Estimates, from a fitted model

Columns: ML-estimated high-frequency dielectric constant; ML-estimated bulk modulus K [gigapascals]; ML-estimated shear modulus [GPa]; ML-estimated melting temperature T_m [kelvin]
CSeO₃ 3.25, 22, 13, 552
PZrCl 7.2, 32, 23, 1334
Al₀.₂₃Sn₀.₀₀₁₆Ga₀.₇₅In₀.₀₁₈₄N 4.85, 200, 110, 2178
Ba₂MnSe₂.₇S₀.₃ (Pnma, no. 62) 5.5, 43, 23, 1581
Ca₀.₉₈Cu₀.₀₂F₂ 1.97, 80, 43, 1648
Ca₃GaO₃ 5.0, 90, 52, 1757
Sr₃ZrO₅ 3.73, 100, 59, 2502
Na₀.₅Li₁.₅O (Fm3̄m, no. 225) 2.65, 70, 52, 1350
Zn₀.₈₅Cd₀.₁₅Br₂ 3.36, 16, 8, 656
Cu₃MgNb₂O₉ 4.56, 110, 50, 1643
Al0.64In0.13Ga0.184B0.046N 4.55, 190, 110, 2096
LuGeO₃ 3.60, 140, 60, 2077
ErZrO3 4.51, 160, 80, 2515
Ta₂SrS₅ 10.0, 65, 31, 1642
S₃P₂ (Pnma, no. 62) 5.9, 15, 11, 585
Y₁.₉₈MnBi₀.₀₂Te₄ (R3̄m, no. 166) 8.5, 40, 19, 1569